formula	symmetry	system	theory	remark	result
RbNaTe5	Cm, No. 8	(010) slab	ML-r2SCAN	-	VBM depth below vacuum 4.4 eV
scheelite-type SrZnF4	-	Li_Sr, in the growth that favours it most	ML-r2SCAN with HSE06 band edges	further charges may be stable	defect formation energy at mid-gap -0.5 eV
In0.6875Al0.0625Ga0.25As/ZnTe on InP(001)	-	-	ML-HSE06 + spin-orbit coupling	this method failed a lab check	hole barrier from In0.6875Al0.0625Ga0.25As into ZnTe -0.1 eV
Ca11CdW2O12F12	P1, No. 1	-	ML-r2SCAN+rVV10	-	m_h* 8 m₀